| Formula | Space group | System | Functional | Ionization potential [eV] |
|---|---|---|---|---|
| SrGa4P4S | R3m | (11-20) surface, from the bulk band edges | ML-DFT-r2SCAN | 4.8 |
| Ag4ZrSe4 (112) | I-42m, no. 121 | from the bulk band edges | ML-DFT-r2SCAN | 5.8 |
| HfSn2O6 (110) | Pnnm, no. 58 | from the bulk band edges | ML-DFT-r2SCAN | 8.2 |
| Al3Cr6In2Ga3Te15 (100) | P-4n2, no. 118 | from the bulk band edges | ML-DFT-HSE06 | 4.8 |
| BaAu2FeH8 | P42/mmc | (103) surface, from the bulk band edges | ML-DFT-r2SCAN | 4.5 |
| La5AlSi2O13 (10-1) | Pm, no. 6 | from the bulk band edges | ML-DFT-r2SCAN | 6.0 |
| MgY2C2 | P-3m1 | (10-11) surface, from the bulk band edges | ML-DFT-r2SCAN | 3.0 |
| RaSb2V2O11 (0001) | R-3m, no. 166 | from the bulk band edges | ML-DFT-r2SCAN | 5.6 |
| Li2GeF6 | P-3m1 | (01-11) surface, from the bulk band edges | ML-DFT-HSE06 | 11.6 |
| SrNiF5 | C2/c | (11-1) surface, from the bulk band edges | ML-r2SCAN+U | 8.0 |
| LiMg3Mo5N9 (001) | C2, no. 5 | from the bulk band edges | ML-DFT-r2SCAN | 3.0 |
| In3AlSb4 (102) | I-42m, no. 121 | from the bulk band edges | ML-DFT-HSE06 | 4.9 |
| Cs11ZnIn2Ag5As8 (101) | P2_1, no. 4 | from the bulk band edges | ML-DFT-HSE06 | 2.8 |
| K2Co3S4 (101) | Ibam, no. 72 | from the bulk band edges | ML-DFT-r2SCAN | 4.6 |
| AsSe2 (60-1) | C2/m, no. 12 | from the bulk band edges | ML-DFT-HSE06 | 5.4 |
| Ti3Pt4Bi2Sb2 (112) | I-42m, no. 121 | from the bulk band edges | ML-DFT-HSE06 | 4.6 |